CdSiN2 (Pna2_1), Ag substitutional on Si (Ag_Si) / an ML model of the study of a defect (r²SCAN, against HSE06's band edges) (remark: further charges may be stable) / ΔHf of the defect at EF = E_VBM + Eg/2 in its most favorable growth limit 6.69 eV
PrBiO3 (Pnma), Pr vacancy, in the growth that favours it most / ML-r²SCAN with HSE06 band edges (remark: further charges may be stable) / formation energy (EF = Eg/2) 0.26 eV
RbPt2S3 (R-3m), P substitutional on S (P_S), under the most favorable growth conditions for the defect / ML-r²SCAN with HSE06 band edges (remark: further charges may be stable) / formation energy (EF = Eg/2) 1.29 eV
HgZn3Te4 (I-42m), H interstitial defect (H_i) / an ML model of the study of a defect (r²SCAN, against HSE06's band edges) (remark: further charges may be stable) / ΔHf of the defect at EF = E_VBM + Eg/2 in its most favorable growth limit 1.99 eV
Ba2AuAs (P2_1/m), Ca substitutional on Au (Ca_Au) / an ML model of the study of a defect (r²SCAN+rVV10, against HSE06's band edges) (remark: further charges may be stable) / ΔHf of the defect at EF = E_VBM + Eg/2 in its most favorable growth limit 1.45 eV
Mg2SiO4 (Pnma), interstitial Cl / an ML model of the study of a defect (r²SCAN, against HSE06's band edges) (remark: further charges may be stable) / ΔHf of the defect at EF = E_VBM + Eg/2 in its most favorable growth limit 5.37 eV
RbLaHgS3 (Cmcm), K on Rb's site, in the growth that favours it most / ML-r²SCAN+rVV10 with HSE06 band edges (remark: further charges may be stable) / formation energy (EF = Eg/2) 0.10 eV
ZnTiO3 (zinc metatitanate) (R-3), H interstitial defect (H_i), under the most favorable growth conditions for the defect / ML-r²SCAN with HSE06 band edges (remark: further charges may be stable) / formation energy (EF = Eg/2) 0.40 eV
Zn4TeSe3 (P-43m), N substitutional on Te (N_Te), under the most favorable growth conditions for the defect / ML-r²SCAN+rVV10 with HSE06 band edges (remark: further charges may be stable) / formation energy (EF = Eg/2) 1.38 eV
MgZn3S4 (P-43m), Cu on Zn's site, in the growth that favours it most / ML-r²SCAN with HSE06 band edges (remark: further charges may be stable) / formation energy (EF = Eg/2) 0.21 eV
Zn2SnSiAs4 (I-4), antisite Si on the Sn sublattice (Si_Sn), under the most favorable growth conditions for the defect / ML-r²SCAN with HSE06 band edges (remark: further charges may be stable) / formation energy (EF = Eg/2) 0.04 eV
AgIn2PSe2 (I-4m2), W substitutional on In (W_In), under the most favorable growth conditions for the defect / ML-r²SCAN+rVV10 with HSE06 band edges (remark: further charges may be stable) / formation energy (EF = Eg/2) 2.80 eV
LuSi3N5 (P2_12_12_1), N-site vacancy (V_N), under the most favorable growth conditions for the defect / ML-r²SCAN with HSE06 band edges (remark: further charges may be stable) / formation energy (EF = Eg/2) 1.84 eV
KBePO4 (potassium beryllium phosphate) (Pna2_1), Pd substitutional on Be (Pd_Be), under the most favorable growth conditions for the defect / ML-r²SCAN with HSE06 band edges (remark: further charges may be stable) / formation energy (EF = Eg/2) 1.95 eV
Mg6Se5S (C2/m), N substitutional on S (N_S), under the most favorable growth conditions for the defect / ML-r²SCAN with HSE06 band edges (remark: further charges may be stable) / formation energy (EF = Eg/2) 1.08 eV
NiO2 (nickel dioxide) (P-3m1), Ti substitutional on Ni (Ti_Ni) / an ML model of the study of a defect (r²SCAN+rVV10, against HSE06's band edges) (remark: further charges may be stable) / ΔHf of the defect at EF = E_VBM + Eg/2 in its most favorable growth limit 1.31 eV
Mg3Sb2 (I-42d), Ir on Sb's site / an ML model of the study of a defect (r²SCAN, against HSE06's band edges, with one trapped carrier's self-interaction removed) (remark: further charges may be stable) / ΔHf of the defect at EF = E_VBM + Eg/2 in its most favorable growth limit 2.43 eV
Zn7BeTeSe7 (P1), F on Se's site, in the growth that favours it most / ML-r²SCAN with HSE06 band edges (remark: further charges may be stable) / formation energy (EF = Eg/2) 1.90 eV
YS2 (yttrium disulfide) (Pnma), Mg substitutional on Y (Mg_Y) / an ML model of the study of a defect (r²SCAN+rVV10, against HSE06's band edges, with one trapped carrier's self-interaction removed) (remark: further charges may be stable) / ΔHf of the defect at EF = E_VBM + Eg/2 in its most favorable growth limit 0.92 eV
double perovskite Sr2DyNbO6, Mg substitutional on Dy (Mg_Dy), under the most favorable growth conditions for the defect / ML-r²SCAN with HSE06 band edges (remark: further charges may be stable) / formation energy (EF = Eg/2) -0.07 eV
Sr2Si (Pnma), Al on Si's site, in the growth that favours it most / ML-r²SCAN with HSE06 band edges (remark: further charges may be stable) / formation energy (EF = Eg/2) 0.52 eV
BaAl2Te4 (P4/nbm), Ba interstitial (Ba_i), under the most favorable growth conditions for the defect / ML-r²SCAN with HSE06 band edges (remark: further charges may be stable) / formation energy (EF = Eg/2) 1.96 eV
rhodium sesquioxide(II), Se interstitial defect (Se_i), under the most favorable growth conditions for the defect / ML-r²SCAN with HSE06 band edges (remark: further charges may be stable) / formation energy (EF = Eg/2) 7.17 eV
CdIn2S4 (cadmium indium sulfide) (Imma), Mn substitutional on In (Mn_In), under the most favorable growth conditions for the defect / ML-r²SCAN+rVV10 with HSE06 band edges (remark: further charges may be stable) / formation energy (EF = Eg/2) 0.32 eV
Sr2(O2)F2 (C2/m), K substitutional on Sr (K_Sr) / an ML model of the study of a defect (r²SCAN+rVV10, against HSE06's band edges, with one trapped carrier's self-interaction removed) (remark: further charges may be stable) / ΔHf of the defect at EF = E_VBM + Eg/2 in its most favorable growth limit -0.63 eV
ZrGeO4 (zirconium germanate) (Cmmm), Mn substitutional on Zr (Mn_Zr), under the most favorable growth conditions for the defect / ML-r²SCAN with HSE06 band edges (remark: further charges may be stable) / formation energy (EF = Eg/2) 0.35 eV
Mo2O4(P2O7) (Pnma), F substitutional on O (F_O), under the most favorable growth conditions for the defect / ML-r²SCAN with HSE06 band edges (remark: further charges may be stable) / formation energy (EF = Eg/2) -0.26 eV
Na3InAs2 (P2_1/c), Mg substitutional on In (Mg_In), under the most favorable growth conditions for the defect / ML-r²SCAN+rVV10 with HSE06 band edges (remark: further charges may be stable) / formation energy (EF = Eg/2) 0.37 eV
SrSnO3 (strontium stannate) (Pm-3m), Sr-site vacancy (V_Sr), under the most favorable growth conditions for the defect / ML-r²SCAN with HSE06 band edges (remark: further charges may be stable) / formation energy (EF = Eg/2) 2.57 eV
SrZnPF (P4/nmm), Li substitutional on Sr (Li_Sr), under the most favorable growth conditions for the defect / ML-r²SCAN with HSE06 band edges (remark: further charges may be stable) / formation energy (EF = Eg/2) 0.73 eV
Al2V3Ag3B4O18 (R-3), Co substitutional on B (Co_B), under the most favorable growth conditions for the defect / ML-r²SCAN with HSE06 band edges (remark: further charges may be stable) / formation energy (EF = Eg/2) 1.45 eV
Zn3CdAg6Sb2O12 (C2/m), Pt substitutional on Zn (Pt_Zn), under the most favorable growth conditions for the defect / ML-r²SCAN with HSE06 band edges (remark: further charges may be stable) / formation energy (EF = Eg/2) 1.01 eV